Estimated by a model fitted to DFT

* Pm-3m ScPt3(110) on I4/mmm Pt2Si(112): estimated r²SCAN+rVV10 work of separation (WoS) 4.3 J/m²
* Pmc21 AlInN2(010) [wurtzite (10-10)] on R-3m Cs2O(0001): estimated r²SCAN+rVV10 work of separation (WoS) 0.5 J/m²
* LiF (100)/SnSe2 (0001) junction: estimated r²SCAN+rVV10 work of separation (WoS) 0.2 J/m²
* P63/mmc Re(0001) on P213 CoSi(111): estimated r²SCAN+rVV10 work of separation (WoS) 4.5 J/m²
* Mg (0001)/B-ended TiB2 (0001) (aluminium diboride structure): estimated r²SCAN+rVV10 (remark: this method has passed no lab check, and failed one on pairs that react) interfacial cleavage energy 3.7 J/m²
* NaO (10-10)/CdZnTe2 (112) [zincblende (110)] junction: estimated r²SCAN+rVV10 work of separation (WoS) 1 J/m²
* SrNbO3 (100)/PtSn (10-10) junction: estimated r²SCAN+rVV10 work of separation (WoS) 1.7 J/m²
* RuSi (100)/TiS3 (10-1) junction: estimated r²SCAN+rVV10 work of separation (WoS) 1.6 J/m²